{"formula": "Ag₄Ca₅Mg", "sg": "P4/mmm, tetragonal", "xc": "ML-r2SCAN", "plasma frequency [eV]": 5.64}
{"formula": "AgCo₂₁Ga₂₀InRh₇", "sg": "P3̄m1, trigonal", "xc": "ML-r2SCAN", "plasma frequency [eV]": 3.42}
{"formula": "Ge₆Mo₂W₁₅", "sg": "Fmmm, orthorhombic", "xc": "ML-r2SCAN", "plasma frequency [eV]": 4.23}
{"formula": "Mg₂SnSr", "sg": "P4/nmm, tetragonal", "xc": "ML-r2SCAN", "plasma frequency [eV]": 2.71}
{"formula": "FePt₁₂Ti₃", "sg": "Cmm2, orthorhombic", "xc": "ML-r2SCAN", "plasma frequency [eV]": 2.78}
{"formula": "MgBiRu3Rh2", "sg": "P-3", "xc": "ML-r2SCAN+rVV10", "plasma frequency [eV]": 3.47}
{"formula": "Ag₂Pd₅W", "sg": "I4/mmm, tetragonal", "xc": "ML-r2SCAN", "plasma frequency [eV]": 3.38}
{"formula": "S₈Sc₃Zr", "sg": "R3̄m, rhombohedral", "xc": "ML-r2SCAN", "plasma frequency [eV]": 2.05}
{"formula": "Ag₃InLi", "sg": "P2₁/m, monoclinic", "xc": "ML-r2SCAN", "plasma frequency [eV]": 6.83}
{"formula": "FePtV", "sg": "P4/mnc, tetragonal", "xc": "ML-r2SCAN", "plasma frequency [eV]": 4.16}
{"formula": "Cu₇La₁₄Pt₂₁PuSb₂₈", "sg": "Ibam, orthorhombic", "xc": "ML-r2SCAN", "plasma frequency [eV]": 2.01}
{"formula": "AlSr₃", "sg": "Cmcm, orthorhombic", "xc": "ML-r2SCAN", "plasma frequency [eV]": 1.96}